{"compound": "Sn2SrS3", "space_group": "P-1, no. 2", "method": "ML-r2SCAN+rVV10", "ΔHf [eV atom⁻¹]": -1.13}